rubidium protactinium plutonium sulfide (Rb3PaPu2S6) (C2/m) | ML-r2SCAN+rVV10 | plasma frequency: 0.5 eV